## SrSc$_2$O$_4$ [P2$_1$/m, #11]
ML-DFT-r2SCAN results
hole eff. mass: 2.00 m0

## Li2InIrS4 [R-3m]
ML-r2SCAN+rVV10 results
ε$_s$: 19.0

## RhTi7(CO3)16 [P-1], (-211) surface, from the bulk band edges
ML-DFT-r2SCAN results
VBM depth below vacuum: 6.95 eV

## Bi$_6$Te$_2$S$_4$O$_3$ [Cm, #8]
ML-r2SCAN+rVV10 results
r2SCAN-BTE orientationally averaged lattice thermal conductivity at 300 K in the isotopically pure limit: 1.21 W/mK

## YScTe$_2$Se$_2$ [P-1, #2]
ML-r2SCAN+rVV10 results
electron effective mass: 0.61 m0

## 1L-α-In$_2$Se$_3$ (tetrahedral In down) supported on Sb(0001)
ML-r2SCAN+rVV10 with HSE06 band edges results
remark: this method failed a lab check
electron barrier height: 0.42 eV

## K$_3$Na$_2$GaGe$_2$S$_8$ [P1, #1], temperature: 300
ML-DFT-r2SCAN results
r2SCAN-BTE orientationally averaged lattice thermal conductivity at 300 K in the isotopically pure limit: 0.46 W/mK

## Ca$_4$Ta$_2$O$_9$ [P6$_3$/m, #176]
ML-DFT-HSE06 results
ion-clamped dielectric constant: 3.32

## ordered MgTe$_{0.75}$Se$_{0.25}$ [P-43m, #215], N$_{Te}$, at the chemical potential limit most favorable to the defect
ML-r2SCAN+rVV10 with HSE06 band edges results
remark: further charges may be stable
formation energy for E$_F$ in the middle of the band gap: 1.44 eV

## rhombohedral Ni$_3$C(01-12) contact to cubic BaSnO$_3$(110), fit 3
ML-r2SCAN+rVV10 with HSE06 band edges results
remark: this method failed a lab check
electron barrier height: -0.38 eV

## Sr$_4$Dy$_2$NiAl$_2$O$_{11}$ [C2/m, #12]
ML-DFT-r2SCAN results
ΔE$_f$: -3.17 eV atom⁻¹

## interface of In$_{0.0625}$Al$_{0.25}$Ga$_{0.6875}$As with GaAsP (P content 50%), (001) orientation, at the in-plane lattice constant of GaAs
ML-HSE06 + spin-orbit coupling results
remark: this method failed a lab check
conduction band offset E$_c$(GaAs$_{0.5}$P$_{0.5}$) − E$_c$(In$_{0.0625}$Al$_{0.25}$Ga$_{0.6875}$As): 0.14 eV